* BaBiO6Ta (P-31c): ML-r²SCAN mh 4.8 m_e
* La6Mo2WN12 (P1): ML-r²SCAN mh 3.4 m_e
* K6Pa2Se9Sn4Te3 (C2/m): ML-r2SCAN+rVV10 mh 0.82 m_e
* KCrZrS4 (Pm): ML-HSE06 with spin-orbit coupling where it matters, averaged at 300 K, over all directions average hole effective mass (HSE06) 0.88 m_e
* AcCs6La3Sc2Se12 (P1): ML-r2SCAN+rVV10 mh 1.75 m_e
* NaSiVO5 (C2/c): ML-r²SCAN mh 2.84 m_e
* Cl7Cs4I6LuMn2Tl2 (P2): ML-r2SCAN+U+rVV10 mh 1.73 m_e
* KMnCl3·2H2O (P-1): ML-r2SCAN+U mh 10.6 m_e